Machine-learning estimates, not calculations

alpha-Al2O3 (R-3c), Fe on Al's site next to interstitial N | surrogate HSE06 hybrid DFT | binding energy (positive means attraction) for Fe_Al⁰ + Nᵢ⁰ → (Fe_Al-Nᵢ)⁰ 0.78 eV